Estimated by a model fitted to DFT

formula  functional  remark  work of separation [J/m²]
ditantalum nitride (10-10)/Y3GaO6(110) interface  surrogate r²SCAN+rVV10  this method failed a lab check: work of separation  1.9
TiTc(111)/boron(10-11) interface  surrogate r²SCAN+rVV10  this method failed a lab check: work of separation  4.5